orthorhombic InS(101) deposited on monoclinic TiS$_3$(10$\bar{1}$); ML-r2SCAN+rVV10 with HSE06 band edges; band offset VBM(InS) − VBM(TiS$_3$) -0.04 eV
trigonal SrMg$_2$As$_2$(10$\bar{1}$1) deposited on tetragonal GeO$_2$(110); ML-r2SCAN+rVV10 with HSE06 band edges; band offset VBM(SrMg$_2$As$_2$) − VBM(GeO$_2$) 3.52 eV
hexagonal PbI$_2$(0001) deposited on trigonal La$_2$O$_3$(0001); ML-r2SCAN+rVV10 with HSE06 band edges; band offset VBM(PbI$_2$) − VBM(La$_2$O$_3$) -0.31 eV
tetragonal Cu$_2$ZnGeSe$_4$(101) deposited on orthorhombic Ca$_2$SiO$_4$(010), fit 2; ML-r2SCAN+rVV10 with HSE06 band edges; band offset VBM(Cu$_2$ZnGeSe$_4$) − VBM(Ca$_2$SiO$_4$) 2.64 eV
hexagonal NaO(10$\bar{1}$0) deposited on cubic AgBr(100); ML-r2SCAN+rVV10 with HSE06 band edges; band offset VBM(NaO) − VBM(AgBr) -0.30 eV
P-6c2 BaTiSi3O9(0001) on Fm-3m CaF2(111); ML-r2SCAN+rVV10 with HSE06 band edges; band offset VBM(BaTiSi$_3$O$_9$) − VBM(CaF$_2$) 2.38 eV
Fm-3m LiI(110) on Fd-3m Ge(100), fit 2; ML-r2SCAN+rVV10 with HSE06 band edges; band offset VBM(LiI) − VBM(Ge) -2.35 eV
orthorhombic BeAl$_2$O$_4$(010) deposited on orthorhombic AgCd$_2$GaS$_4$(110); ML-r2SCAN+rVV10 with HSE06 band edges; band offset VBM(BeAl$_2$O$_4$) − VBM(AgCd$_2$GaS$_4$) -2.47 eV
cubic LiF(100) deposited on orthorhombic FeSe$_2$(101); ML-r2SCAN+rVV10 with HSE06 band edges; band offset VBM(LiF) − VBM(FeSe$_2$) -4.05 eV
tetragonal Na$_2$HgO$_2$(110) deposited on monoclinic AlNbO$_4$(20$\bar{1}$); ML-r2SCAN+rVV10 with HSE06 band edges; band offset VBM(Na$_2$HgO$_2$) − VBM(AlNbO$_4$) 0.28 eV
cubic PbTiO$_3$(110) deposited on monoclinic Bi$_2$In$_4$S$_9$(101); ML-r2SCAN+rVV10 with HSE06 band edges; band offset VBM(PbTiO$_3$) − VBM(Bi$_2$In$_4$S$_9$) -0.58 eV
tetragonal WO$_3$(001) deposited on rhombohedral InF$_3$(10$\bar{1}$4); ML-r2SCAN+rVV10 with HSE06 band edges; band offset VBM(WO$_3$) − VBM(InF$_3$) 2.11 eV
rhombohedral Y$_6$WO$_{12}$(10$\bar{1}$1) deposited on trigonal La$_2$O$_2$S(01$\bar{1}$1), fit 3; ML-r2SCAN+rVV10 with HSE06 band edges; band offset VBM(Y$_6$WO$_{12}$) − VBM(La$_2$O$_2$S) -1.15 eV
cubic CaF$_2$(111) deposited on cubic GaSb(111)A; ML-r2SCAN+rVV10 with HSE06 band edges; band offset VBM(CaF$_2$) − VBM(GaSb) -6.38 eV
C2/m SrBi2O4(100) on Pcca BiGaO3(001); ML-r2SCAN+rVV10 with HSE06 band edges; band offset VBM(SrBi$_2$O$_4$) − VBM(BiGaO$_3$) 0.57 eV
tetragonal CdZnTe$_2$(112) [zincblende (110)] deposited on trigonal ZrS$_2$(0001); ML-r2SCAN+rVV10 with HSE06 band edges; band offset VBM(CdZnTe$_2$) − VBM(ZrS$_2$) 1.33 eV
R-3m KYS2(10-14) on R-3m RbLuS2(10-14); ML-r2SCAN+rVV10 with HSE06 band edges; band offset VBM(KYS$_2$) − VBM(RbLuS$_2$) -0.25 eV
orthorhombic BaMgF$_4$(010) deposited on monoclinic LaTaO$_4$(100); ML-r2SCAN+rVV10 with HSE06 band edges; band offset VBM(BaMgF$_4$) − VBM(LaTaO$_4$) -2.91 eV
Fm-3m KCl(100) on I4/mmm Pr2O2Te(101); ML-r2SCAN+rVV10 with HSE06 band edges (remark: 4f levels left out); band offset VBM(KCl) − VBM(Pr$_2$O$_2$Te) -3.78 eV
orthorhombic TcP$_3$(100) deposited on tetragonal Ca$_2$ZnN$_2$(001); ML-r2SCAN+rVV10 with HSE06 band edges; band offset VBM(TcP$_3$) − VBM(Ca$_2$ZnN$_2$) -0.31 eV
tetragonal ZnF$_2$(100) deposited on cubic GaP(110); ML-r2SCAN+rVV10 with HSE06 band edges; band offset VBM(ZnF$_2$) − VBM(GaP) -4.27 eV
rhombohedral RbErO$_2$(10$\bar{1}$4) deposited on monoclinic TaON(100); ML-r2SCAN+rVV10 with HSE06 band edges (remark: 4f levels left out); band offset VBM(RbErO$_2$) − VBM(TaON) 0.47 eV
rhombohedral MoS$_2$(0001) deposited on cubic GeTe(111); ML-r2SCAN+rVV10 with HSE06 band edges; band offset VBM(MoS$_2$) − VBM(GeTe) -1.12 eV
cubic Bi$_4$Ge$_3$O$_{12}$(110) deposited on orthorhombic Sb$_2$S$_3$(100); ML-r2SCAN+rVV10 with HSE06 band edges; band offset VBM(Bi$_4$Ge$_3$O$_{12}$) − VBM(Sb$_2$S$_3$) -1.70 eV